Surrogate-model predictions for materials that may not exist (not first-principles results)

compound & method & remark & formation energy [eV/atom] \\
\hline
amorphous Si52Mg25Al23 oxide & ML-r2SCAN+rVV10 & a learned potential made the glass & -3.03 \\
amorphous Zn26Ag6Se68 & ML-r2SCAN+rVV10 & a learned potential made the glass & -0.26 \\
a-HfAlScYO$_x$N$_y$ (Hf:Al:Sc:Y = 55:21:15:9, O:N = 63:37) & ML-r2SCAN+rVV10 & a learned potential made the glass & -2.88 \\
amorphous Si21As29Se29Te21 & ML-r2SCAN+rVV10 & a learned potential made the glass & -0.11 \\
a-La$_{0.72}$Al$_{0.23}$Ti$_{0.05}$O$_{1.525}$ & ML-r2SCAN+rVV10 & a learned potential made the glass & -3.61 \\
amorphous Si85Hf15 oxynitride with 73% N & ML-r2SCAN+rVV10 & a learned potential made the glass & -1.62 \\
Fe–Mo–P amorphous alloy (80 at.% Fe, 10 at.% Mo and 10 at.% P) & ML-DFT (r2SCAN) & a learned potential made the glass & 0.06 \\
a-Co$_{0.27}$Si$_{0.34}$C$_{0.2}$H$_{0.19}$ (density 1.835 g/cm³) & ML-r2SCAN+rVV10 & a learned potential made the glass & 0.21 \\
a-Zn$_{0.57}$Sn$_{0.23}$Ga$_{0.12}$In$_{0.08}$O$_{1.33}$ & ML-r2SCAN+rVV10 & a learned potential made the glass & -1.69 \\
a-Ga$_{0.48}$In$_{0.21}$Zn$_{0.19}$Sn$_{0.12}$O$_{1.465}$ & ML-r2SCAN+rVV10 & a learned potential made the glass & -1.85 \\
a-Ga$_{0.09}$Te$_{0.16}$Se$_{0.75}$ & ML-r2SCAN+rVV10 & a learned potential made the glass & -0.04 \\
a-Si$_{0.08}$B$_{0.21}$P$_{0.71}$ & ML-DFT (r2SCAN) & a learned potential made the glass & -0.10 \\
a-Sn$_{0.1}$Si$_{0.1}$Te$_{0.68}$S$_{0.12}$ & ML-r2SCAN+rVV10 & a learned potential made the glass & -0.07 \\
Ni$_{0.77}$Co$_{0.23}$ amorphous alloy & ML-DFT (r2SCAN) & a learned potential made the glass & 0.10 \\
a-Si$_{0.87}$Hf$_{0.07}$Mg$_{0.06}$O$_{1.94}$ & ML-r2SCAN+rVV10 & a learned potential made the glass & -3.01 \\
Ni$_{0.85}$Y$_{0.1}$Ta$_{0.05}$ amorphous alloy & ML-DFT (r2SCAN) & a learned potential made the glass & -0.08 \\
amorphous Si69Al18B13 oxide & ML-r2SCAN+rVV10 & a learned potential made the glass & -2.93 \\
amorphous Fe42Al15P18Si25 & ML-DFT (r2SCAN) & a learned potential made the glass & -0.11 \\
a-Si–B–C (31 at.% Si, 60 at.% B and 9 at.% C, density 2.492 g/cm³) & ML-r2SCAN+rVV10 & a learned potential made the glass & 0.30 \\
a-Ge$_{0.56}$Mg$_{0.44}$O$_{1.56}$ & ML-r2SCAN+rVV10 & a learned potential made the glass & -2.21 \\
amorphous Zn46Al30Si16Sb8 oxide & ML-r2SCAN+rVV10 & a learned potential made the glass & -2.37 \\
a-Zr$_{0.74}$Ni$_{0.14}$Cu$_{0.02}$N$_{0.1}$ & ML-DFT (r2SCAN) & a learned potential made the glass & -0.38 \\
amorphous In69Zn18Si13 oxide & ML-r2SCAN+rVV10 & a learned potential made the glass & -1.93 \\
a-Hf$_{0.69}$Zr$_{0.16}$Si$_{0.15}$O$_2$ & ML-r2SCAN+rVV10 & a learned potential made the glass & -3.60 \\